Compound & Method & Remark & Estimated Tauc gap [eV] \\
\hline
non-crystalline ZrO2–TeO2–Bi2O3 (88.8 mol% ZrO2, 9.2 mol% TeO2, 2 mol% Bi2O3) & ML-r2SCAN with HSE06's shift & a learned potential made the glass; this method failed a lab check & 4.4 \\
amorphous Ge49S47Te4 & ML-r2SCAN with HSE06's shift & a learned potential made the glass; this method failed a lab check & 0.9 \\
non-crystalline W5Te89S6 (at.%) & ML-r2SCAN with HSE06's shift & a learned potential made the glass; this method failed a lab check & 0.5 \\
non-crystalline Ir3Te71S26 (at.%) & ML-r2SCAN with HSE06's shift & a learned potential made the glass; this method failed a lab check & 0.6 \\